Estimates for ideal, clean interfaces

1. NiGe(101) grown on Sb$_{2}$TeSe$_{2}$(0001): ML-r2SCAN+rVV10 (remark: this method failed a lab check: work of separation) work of separation 1 J/m²